# Values estimated by a neural network for possibly hypothetical materials

At the ML-r²SCAN with HSE06 band edges level, InAs(110) contacted by LaB₆ (remark: this method failed a lab check) shows an n-type SBH of -0.47 eV.
According to ML-r²SCAN with HSE06 band edges, GaN(101̄0) contacted by NbPt₂ (remark: this method failed a lab check) has an n-type SBH of 1.02 eV.
At the ML-r²SCAN with HSE06 band edges level, GaAs(001) contacted by ZrAg (remark: this method failed a lab check) shows an n-type SBH of 0.45 eV.
According to ML-r²SCAN with HSE06 band edges, ZrRh3 on Si(110) (remark: this method failed a lab check) has an n-type SBH of 0.59 eV.